Estimated by a model fitted to DFT

| formula | theory | remark | work of separation [J/m²] |
|---|---|---|---|
| cubic Ni (111) on a cubic ZnSe2 (100) substrate | ML-predicted r2SCAN+rVV10 | this method failed a lab check: work of separation | 2.04 |
| hexagonal Hf (0001) on a hexagonal NiSb (10-11) substrate | ML-predicted r2SCAN+rVV10 | - | 3.49 |
| V-ended aluminium diboride-type VB2 (0001)–Rh (111) interface | ML-predicted r2SCAN+rVV10 | this method has passed no lab check, and failed one on pairs that react | 6.19 |
| orthorhombic PtSi (011) on an orthorhombic Mg2PN3 (100) substrate | ML-predicted r2SCAN+rVV10 | this method failed a lab check: work of separation | 1.78 |
| Cmce KO(110) on F-43m GaP(110) | ML-predicted r2SCAN+rVV10 | - | 0.68 |
| Imma BaAg2(011) on P-6m2 WN(0001) | ML-predicted r2SCAN+rVV10 | - | 2.75 |
| tetragonal TlInSe2 (110) on a cubic CaS (100) substrate | ML-predicted r2SCAN+rVV10 | - | 0.49 |
| Pnma NiGe(001) on Fm-3m Pt(100) | ML-predicted r2SCAN+rVV10 | - | 4.12 |
| Cmcm HfGe2(010) on P4/mmm FePt(001) | ML-predicted r2SCAN+rVV10 | - | 4.46 |
| P6/mmm HfB2(10-11) on Pm-3n Cr3Si(110) | ML-predicted r2SCAN+rVV10 | - | 4.95 |
| cubic Ag (110) on a cubic BaNbO3 (110) substrate | ML-predicted r2SCAN+rVV10 | - | 1.2 |
| I4mm Pb2ZrTiO6(100) [perovskite (110)] on Pnma SrHfO3(001) | ML-predicted r2SCAN+rVV10 | - | 2.67 |
| I4/mcm Zr2Ni(110) on Fm-3m KF(100) | ML-predicted r2SCAN+rVV10 | this method failed a lab check: work of separation | 0.86 |
| tetragonal MnIr (110) on a monoclinic AlNbO4 (20-1) substrate | ML-predicted r2SCAN+rVV10 | this method failed a lab check: work of separation | 1.09 |
| calcium hexaboride-type YB6 (111)–Au (111) interface | ML-predicted r2SCAN+rVV10 | this method has passed no lab check, and failed one on pairs that react | 1.53 |
| cubic Sc3InN (110) on a tetragonal ZrSiO4 (100) substrate | ML-predicted r2SCAN+rVV10 | this method failed a lab check: work of separation | 1.52 |
| orthorhombic HfSi2 (001) on a cubic Pt (111) substrate | ML-predicted r2SCAN+rVV10 | - | 4.87 |
| cubic Pd (100) on a cubic ZrRu (100) substrate | ML-predicted r2SCAN+rVV10 | - | 5.29 |
| Pm-3m YbIn(111) on Fm-3m Mg2Si(111) | ML-predicted r2SCAN+rVV10 | this method failed a lab check: work of separation | 1.3 |
| cubic NbIr3 (110) on a cubic Rb2S (110) substrate | ML-predicted r2SCAN+rVV10 | this method failed a lab check: work of separation | 1.52 |
| cubic BaSnO3 (110) on a cubic K2SiF6 (110) substrate | ML-predicted r2SCAN+rVV10 | - | 0.63 |
| hexagonal Mg (0001) on a hexagonal YbSi2 (10-11) substrate | ML-predicted r2SCAN+rVV10 | - | 1.27 |
| orthorhombic IrSi (010) on a cubic Pt (100) substrate | ML-predicted r2SCAN+rVV10 | - | 4.27 |
| tetragonal TiSb2 (101) on a rhombohedral Ba3V2O8 (01-15) substrate | ML-predicted r2SCAN+rVV10 | this method failed a lab check: work of separation | 1.14 |
| tetragonal TiAl (110) on a rhombohedral RbHoSe2 (10-11) substrate | ML-predicted r2SCAN+rVV10 | this method failed a lab check: work of separation | 0.86 |
| cubic Ag (111) on a cubic Fe (110) substrate | ML-predicted r2SCAN+rVV10 | - | 2.78 |
| orthorhombic perovskite-type NaTaO3 (001)–W (110) interface | ML-predicted r2SCAN+rVV10 | this method failed a lab check: a work of adhesion's change between two substrates | 1.84 |
| orthorhombic ZrGe (010) on an orthorhombic PtSi (101) substrate | ML-predicted r2SCAN+rVV10 | - | 2.63 |
| Pm-3m TiTc(100) on I4/mmm Pa(101) | ML-predicted r2SCAN+rVV10 | - | 6.19 |
| cubic KCl (100) on a cubic AgBr (110) substrate | ML-predicted r2SCAN+rVV10 | - | 0.33 |
| cubic HoTl (110) on a tetragonal Hf5Te4 (110) substrate | ML-predicted r2SCAN+rVV10 | - | 1.4 |
| cubic Au (111) on an orthorhombic SrCaGe (100) substrate | ML-predicted r2SCAN+rVV10 | this method failed a lab check: work of separation | 1.75 |